Calculated results with some random noise added

compound, space group, case, theory, remark, ε(+1/0) referenced to the valence band edge [eV]
monoclinic HfO2, P21/c, Lu on Hf's site next to Lu on Hf's site, approximate HSE06, the host may rearrange around Lu_Hf–Lu_Hf(+1); a lower state of Lu_Hf–Lu_Hf(+1) may be missing; the host may rearrange around Lu_Hf–Lu_Hf(0), 0.56